1L-WS2 on a RuAl(110) electrode by ML-r2SCAN+rVV10 with HSE06 band edges (remark: this method failed a lab check) → n-type barrier height 0.84 eV
Ni3Ge(111) [Pm-3m]/BeTe(110) [F-43m] interface by ML-r2SCAN+rVV10 (remark: this method failed a lab check) → interfacial work of separation 1.31 J/m²
RhRuTaO6 (P42nm) by ML-r2SCAN → conduction-band effective mass 3.2 m_e
TiMoN2 (Pmmn) by ML-r2SCAN → electrical resistivity at 300 K 27.8 uOhm cm
Cl2CoC3 (P63/mmc) by ML-r2SCAN → G 24.0 GPa
HfSc2MgO6 (R3, rhombohedral) by ML-r2SCAN+U → G 88 GPa
NiAl(110)/LaB6(111) by ML-r2SCAN+rVV10 (remark: this method failed a lab check) → interfacial work of separation 1.83 J/m²
BaHf4O9 (P321) by ML-r2SCAN → conduction-band effective mass 1.83 m_e
largely disordered La3Ta/amorphous HfO2 by ML-r2SCAN (remark: a learned potential made the glass; this method failed a lab check) → EWF 3.33 eV
Mg3BaSi3 (Cmcm, orthorhombic) by ML-r2SCAN → ħω_p 1.67 eV
Li2CoGeS4 (Pc), Nd on Ge's site, in the growth that favours it most by ML-r2SCAN with HSE06 band edges (remark: further charges may be stable) → energy of defect formation with the Fermi level at the gap centre 2.29 eV
InPt5Sn (Pnma, orthorhombic), pair of Pt_In and In_Pt antisite defects, charge: 0 by ML-r2SCAN → close anti-site pair energy 1.38 eV
cadmium in nickel at 550 K by ML-r2SCAN → GB segregation free energy -0.73 eV
Ga8Co2V (C2/m, monoclinic) by ML-r2SCAN → E_form -0.14 eV/atom
melt-quenched amorphous Nb15.7La8.8W5.7O69.7 by ML-r2SCAN (remark: a learned potential made the glass) → low-frequency dielectric constant 18.2
bilayer Cu2As4Te3Cl2 by ML-r2SCAN+rVV10 (remark: this method failed a lab check) → work of adhesion 0.331 J/m²
I-42m Cu2CdSnS4(001) on R-3m RbYS2(10-14) by ML-r2SCAN+rVV10 with HSE06 band edges → valence band discontinuity ΔEv (positive if higher in Cu2CdSnS4) 0.56 eV
Ti2NbAlSi3Ru2 (P-62m) by ML-PBEsol → bulk modulus K 192 GPa
Ir(001)/corundum-type Ga2O3(0001) by ML-r2SCAN+rVV10 with HSE06 band edges → n-type barrier height 1.94 eV
In5As3S3 (Cm, monoclinic), (0 1 0) surface by ML-r2SCAN+rVV10 → valence band maximum below the vacuum level 5.73 eV
BaPdZnCu2 (P4/nmm) by ML-r2SCAN+rVV10 → estimated VBM–CBM gap 0.00 eV
Ca2InSbO6 (P21/c) by ML-HSE06 → estimated VBM–CBM gap 4.15 eV
chlorine in palladium at 800 K by ML-r2SCAN → GB segregation free energy -0.82 eV
AlAs1−xSbx (x = 0.875)–Al0.25Ga0.75As0.0625Sb0.9375 heterointerface, pseudomorphic on In0.81Al0.19As(001) by ML-HSE06 + spin-orbit coupling (remark: this method failed a lab check) → conduction band discontinuity ΔEc (positive if higher in Al0.25Ga0.75As0.0625Sb0.9375) -0.07 eV